Estimated by a model fitted to DFT

| formula | theory | work of separation [J/m²] |
|---|---|---|
| ZrRu(100)/NiSi(001) | surrogate r2SCAN+rVV10 | 4.32 |
| MgRh2O4(100)/SrO(100) | surrogate r2SCAN+rVV10 | 1.57 |